Values estimated by a neural network for known or invented materials (not calculations).

When Zr8ZnIn7Cu8Pd8 in F-43m, No. 216 is calculated with ML-r²SCAN, the shear modulus is 43.7 GPa.
We ran ML-r²SCAN on Ti6VTe2 in P-62m, No. 189 and found that its shear modulus is 51 GPa.